{"compound": "BaCu2GeSe4", "space_group": "P3121", "system": "K atom occupying a Ba lattice site, at the allowed chemical potentials that minimize its formation energy", "method": "ML-r2SCAN with HSE06 band edges", "remark": "further charges may be stable", "defect formation energy at mid-gap [eV]": -0.05}
{"compound": "LaH2(111) [Fm-3m]/Au(110) [Fm-3m] stack, fit 4", "method": "ML-r2SCAN+rVV10", "remark": "this method failed a lab check", "work of separation (WoS) [J/m2]": 2.37}
{"compound": "Y2HfMgGa2", "space_group": "P4mm", "method": "ML-r2SCAN meta-GGA", "predicted E_gap [eV]": 0.00}
{"compound": "AgCoHf2F11", "space_group": "C2/m", "method": "ML-HSE06 hybrid DFT", "ε_∞": 2.20}
{"compound": "junction between ZnSe and AlAs0.5P0.5, pseudomorphic on Hg0.1875Mg0.8125S(110)", "method": "ML-HSE06+SOC", "remark": "this method failed a lab check", "barrier height for holes going from ZnSe to AlAs0.5P0.5 [eV]": -0.36}
{"compound": "SrAgSe3", "space_group": "P21/c", "method": "ML-r2SCAN+rVV10", "m_h [m_0]": 1.07}
{"compound": "CaGaNS", "space_group": "R3m", "system": "at 300 K", "method": "ML-r2SCAN meta-GGA", "κ_L (isotopically pure) [W m⁻¹ K⁻¹]": 14.6}
{"compound": "(Al2O3)0.376(La2O3)0.333(WO3)0.291 glass", "method": "ML-r2SCAN+rVV10", "remark": "a learned potential made the glass", "mass density (ρ) [g/cc]": 5.39}
{"compound": "BaS3", "space_group": "P-421m", "system": "N on S's site", "method": "ML-DD-RSH-CAM", "remark": "further charges may be stable", "(0/−) level relative to the valence band maximum [eV]": 2.10}
{"compound": "MgCdGe2As4", "space_group": "I-4", "system": "Co atom occupying a Mg lattice site", "method": "ML-r2SCAN+rVV10 with HSE06 band edges", "remark": "further charges may be stable", "(0/−) level relative to the valence band maximum [eV]": 0.96}
{"compound": "bilayer YCl3", "method": "ML-r2SCAN+rVV10", "remark": "this method failed a lab check", "reversible work of separation per unit interface area [J/m2]": 0.149}
{"compound": "KZnGaP2O8", "space_group": "C2/c", "method": "ML-r2SCAN meta-GGA", "m_h [m_0]": 7.5}
{"compound": "amorphous Si43Sc30Y27 oxide", "method": "ML-r2SCAN meta-GGA", "remark": "a learned potential made the glass", "predicted gap with tail states [eV]": 4.45}
{"compound": "ML BiOCl contacted by Ru(11-20)", "method": "ML-r2SCAN+rVV10 with HSE06 band edges", "remark": "this method failed a lab check", "φ_Bn [eV]": -0.35}
{"compound": "Fm-3m Al(110) on I41/amd NbBO4(110)", "method": "ML-r2SCAN+rVV10", "remark": "this method failed a lab check", "work of separation (WoS) [J/m2]": 1.40}
{"compound": "Sc3O3(AsO4)", "space_group": "R3m", "method": "ML-r2SCAN meta-GGA", "remark": "without LO-TO splitting", "highest phonon wavenumber at q = 0 (without LO–TO splitting) [cm-1]": 908}